Rough figures, taken from calculations and perturbed at random

When the C_O-Ta_Hf pair in HfO2 in Pca21 is calculated with approximate HSE06, the defect-pair binding energy for C_O(+2) + Ta_Hf(+1) → C_O–Ta_Hf(+3) is 0.18 eV.
We ran approximate HSE06 on the Si_Ga-Si_Ga pair in zinc-blende GaP in F-43m and found that its binding energy (positive if they attract) (Fermi level at the valence band's top) is -0.38 eV.
We ran approximate HSE06 on C on O's site next to interstitial Cu in α-quartz SiO2 (remark: C_O–Cu_i(+3) may not be converged; the host may rearrange around C_O–Cu_i(+3)) and found that its binding energy associated with C_O(+2) + Cu_i(+1) → C_O–Cu_i(+3) is -1.05 eV.
We ran approximate HSE06 on one Cl atom in place of a host O atom and Cl at a site normally held by O on neighbouring sites in α-Al2O3 in R-3c and found that its energy lowering upon pairing, Cl_O(+1) + Cl_O(+1) → Cl_O–Cl_O(+2) is 0.13 eV.
We ran approximate HSE06 on a single Pt atom replacing Si paired with H at an interstitial site at nearest-neighbour distance in Si-I and found that its binding energy in the neutral charge state is 2.35 eV.
We ran approximate HSE06 on the nearest-neighbour pair of Ca on the Y sublattice and an interstitial H atom in cubic Y2O3 and found that its energy gain upon Ca_Y(-1) + H_i(-1) → Ca_Y–H_i(-2) is -0.63 eV.
We ran approximate HSE06 on Ga substituting for Sn adjacent to Sb at a site normally held by Sn in rutile SnO2 and found that its fixed-charge binding energy for Ga_Sn(-1) + Sb_Sn(+1) → Ga_Sn–Sb_Sn(0) is 0.62 eV.
When the H interstitial as a nearest neighbour of the Zn-on-Ga substitution in wurtzite GaN is calculated with approximate HSE06, the E_B (neutral) is 4.27 eV.
We ran approximate HSE06 on Ge on Al's site next to O on N's site in wurtzite AlN in P63mc and found that its binding energy (positive if they attract) (between neutral defects) is 3.28 eV.
When a magnesium atom occupying a gallium site paired with an arsenic vacancy in zinc-blende GaAs in F-43m is calculated with approximate HSE06 (remark: v_As can rearrange into a lower defect), the stabilization energy of the pair in Mg_Ga(-1) + v_As(+3) → Mg_Ga–v_As(+2) is 1.23 eV.
We ran approximate HSE06 on a vacant O site beside a C atom occupying a N site in sinoite (Si2N2O) and found that its binding energy of the complex formed via C_N(0) + v_O(+2) → C_N–v_O(+2) is 0.48 eV.
We ran approximate HSE06 on Sc at a Hf site beside a N atom occupying an O site in Hf0.5Zr0.5O2 in hafnia's polar orthorhombic form, with Hf and Zr in alternate (001) planes and found that its fixed-charge binding energy (q = -2) is -0.12 eV.